Task: estimate the ML-DD-RSH-CAM result for a missing H atom in Sr2ScHO3 (P4/nmm, #129) (remark: further charges may be stable).
Answer: ε(-/0) − Ev 5.13 eV

Task: estimate the ML-DD-RSH-CAM result for Se on Lu's site in Lu2CdSe4 (Fd-3m) (remark: further charges may be stable).
Answer: ε(-/0) − Ev 1.28 eV

Task: estimate the ML-DFT-HSE06 result for an As antisite on the Na site in RbNaAsS3 (C2/m, #12) (remark: further charges may be stable).
Answer: ε(-/0) − Ev 2.46 eV

Q: What does ML-r²SCAN with HSE06 band edges give for La on Ho's site in LiHoS2 (R-3m) (remark: further charges may be stable; 4f levels left out)?
A: The ε(-/0) − Ev is 3.20 eV.

Task: estimate the ML-DFT-HSE06 result for Ag vacancy in Ag2Al2Te3S (C2) (remark: further charges may be stable).
Answer: ε(-/0) − Ev 0.07 eV

Q: What does ML-DFT-HSE06 give for a substitutional N impurity at the S site in CaAgScS3 (P2_1/m, #11) (remark: further charges may be stable)?
A: The ε(-/0) − Ev is 0.00 eV.

Task: estimate the ML-r²SCAN+rVV10 with HSE06 band edges result for O on Se's site in GaSe2 (P1) (remark: further charges may be stable).
Answer: ε(-/0) − Ev 1.27 eV

Q: What does ML-r²SCAN+rVV10 with HSE06 band edges give for a substitutional F impurity at the Se site in BaAg2GeSe4 (I222, #23) (remark: further charges may be stable)?
A: The ε(-/0) − Ev is 0.10 eV.

Q: What does ML-r²SCAN+rVV10 with HSE06 band edges give for a missing Sc atom in Bi7ScGe8Te20 (P3m1, #156) (remark: further charges may be stable)?
A: The ε(-/0) − Ev is 0.00 eV.

Q: What does ML-DFT-HSE06 give for a substitutional N impurity at the O site in Ba6GeHf(BO3)6 (R-3, #148) (remark: further charges may be stable)?
A: The ε(-/0) − Ev is 1.55 eV.

Task: estimate the ML-r²SCAN+rVV10 with HSE06 band edges result for a substitutional Si impurity at the Zr site in ZrSnS3 (Pnma, #62) (remark: further charges may be stable).
Answer: ε(-/0) − Ev 1.51 eV

Q: What does ML-r²SCAN+rVV10 with HSE06 band edges give for a Te antisite on the Al site in chalcopyrite LiAlTe2 (remark: further charges may be stable)?
A: The ε(-/0) − Ev is 1.51 eV.

Q: What does ML-DFT-HSE06 give for a substitutional F impurity at the O site in GeSi2O6 (C2/c, #15) (remark: further charges may be stable)?
A: The ε(-/0) − Ev is 4.46 eV.

Task: estimate the ML-DFT-HSE06 result for a Se antisite on the Mo site in YMoSe3 (R32, #155) (remark: further charges may be stable).
Answer: ε(-/0) − Ev 0.78 eV

Task: estimate the ML-DFT-HSE06 result for a substitutional Cl impurity at the O site in LuYO2(O2) (Cm, #8) (remark: further charges may be stable).
Answer: ε(-/0) − Ev 2.68 eV

Task: estimate the ML-DFT-HSE06 result for a substitutional Li impurity at the Cd site in BeCdSn2As4 (I-4, #82) (remark: further charges may be stable).
Answer: ε(-/0) − Ev 0.02 eV